A fitted model's guesses for materials that may not exist (not first-principles results):

With ML-r²SCAN, we obtain for AgS8Sc5 [C2, monoclinic] a maximum shear piezoelectric coefficient d of 7.1 pC/N. Calculations on a silicon atom occupying an aluminum lattice site (SiAl) in aluminum antimonide (AlSb) [P6_3mc, hexagonal] (growth conditions most conducive to defect formation) with ML-r²SCAN+rVV10 with HSE06 band edges (remark: further charges may be stable) yield an E_f(q = 0, E_F = E_VBM) of 1.54 eV. Calculations on Ba5PoSe4 [P2_12_12_1, orthorhombic] with ML-r²SCAN+rVV10 shifted to the HSE06 gap yield an index of refraction at 589 nm of 2.49. Calculations on AuMg7 [Fm-3m, cubic] with ML-r²SCAN yield an atomization energy per atom with SOC of 2.03 eV/atom. Calculations on a neutral zinc monovacancy (VZn) in Gd2Zn [I4/mmm, tetragonal] (zinc-rich environment) with ML-r²SCAN yield a change in net magnetic moment of 0.65 μB. Calculations on AlGe2Re2 [Cmce, orthorhombic] with ML-r²SCAN yield a FM stabilisation energy against the most favourable competing order of -1 meV per magnetic atom. Calculations on LaAgSeS [R-3m] with ML-r²SCAN+rVV10 shifted to the HSE06 gap yield a direct-transition absorption onset at α = 10 × 10⁴ cm⁻¹ of 3.19 eV. With ML-HSE, we obtain for a bromine atom occupying an oxygen lattice site (BrO) in CrKO4 [I4_1/a, tetragonal] (remark: further charges may be stable) a donor ionization energy (+/0) of 1.80 eV.